Properties predicted by machine learning for real and hypothetical materials

According to ML-r²SCAN, AlPb/amorphous HfO₂ (remark: a learned potential made the glass; this method failed a lab check) has an effective work function of 3.61 eV.
At the ML-r²SCAN level, Bi₃Si/amorphous HfO₂ (remark: a learned potential made the glass; this method failed a lab check) shows an effective work function of 4.29 eV.
At the ML-r²SCAN level, largely disordered AlCr on amorphous HfO2 with 2 O/nm² between them (remark: a learned potential made the glass; this method failed a lab check) shows an effective work function of 3.65 eV.
At the ML-r²SCAN level, Zr₃Mg/amorphous HfO₂ (remark: a learned potential made the glass; this method failed a lab check) shows an effective work function of 3.38 eV.
According to ML-r²SCAN, largely disordered AlZr/amorphous Al₂O₃ (remark: a learned potential made the glass; this method failed a lab check) has an effective work function of 3.63 eV.
According to ML-r²SCAN, Rh₃Zr/amorphous Al₂O₃ (remark: a learned potential made the glass; this method failed a lab check) has an effective work function of 4.45 eV.
At the ML-r²SCAN level, Mo3Al on amorphous HfSiO4 (remark: a learned potential made the glass; this method failed a lab check) shows an effective work function of 4.08 eV.
According to ML-r²SCAN, AuNb/amorphous HfO₂ (remark: a learned potential made the glass; this method failed a lab check) has an effective work function of 4.17 eV.
At the ML-r²SCAN level, AgTa/amorphous ZrO₂ (remark: a learned potential made the glass; this method failed a lab check) shows an effective work function of 3.88 eV.
According to ML-r²SCAN, crystalline TaWN2 on amorphous HfO2 (remark: a learned potential made the glass; this method failed a lab check) has an effective work function of 4.60 eV.
According to ML-r²SCAN, crystalline Nb₃Al/amorphous HfSiO₄, with 4.5 O/nm² at the interface (remark: a learned potential made the glass; this method failed a lab check) has an effective work function of 4.23 eV.
At the ML-r²SCAN level, Co₃Ir/amorphous Al₂O₃ (remark: a learned potential made the glass; this method failed a lab check) shows an effective work function of 4.59 eV.